At the ML-r2SCAN+rVV10 level, SbAsTe$_3$ in Pnma, No. 62 (temperature: 300) shows a r2SCAN-BTE orientationally averaged lattice thermal conductivity at 300 K in the isotopically pure limit of 0.85 W/m·K.
According to ML-r2SCAN, Np$_2$H$_6$Pb$_9$O$_{18}$ in P$\bar{4}$2$_1$c, No. 114 (absolute temperature 300 K) has a lattice thermal conductivity κ$_l$ in the absence of isotopic disorder of 0.89 W/m·K.
According to ML-r2SCAN+rVV10, Ag$_2$In$_2$Te$_3$S in C2, No. 5 (absolute temperature 300 K) has a lattice thermal conductivity κ$_l$ in the absence of isotopic disorder of 0.84 W/m·K.
According to ML-r2SCAN+U, CaNiVO(PO$_4$)$_2$ in Pnma, No. 62 (absolute temperature 300 K) has a lattice thermal conductivity κ$_l$ in the absence of isotopic disorder of 2.60 W/m·K.
At the ML-r2SCAN+U level, Mn3CdGaCuO9 in P-1 (at 300 K) shows a lattice thermal conductivity κ$_l$ in the absence of isotopic disorder of 7.7 W/m·K.
At the ML-r2SCAN level, Tl$_2$Ca$_2$O$_5$ (thallium calcium oxide) in Cmc2$_1$, No. 36 (absolute temperature 300 K) shows a lattice thermal conductivity κ$_l$ in the absence of isotopic disorder of 2.80 W/m·K.
At the ML-r2SCAN level, silver metagermanate in P2$_1$2$_1$2$_1$, No. 19 (absolute temperature 300 K) shows a lattice thermal conductivity κ$_l$ in the absence of isotopic disorder of 1.36 W/m·K.
At the ML-r2SCAN level, BiAl3O6 in Pca2_1 (evaluated at temperature T = 300 K) shows a lattice thermal conductivity κ$_l$ in the absence of isotopic disorder of 3.6 W/m·K.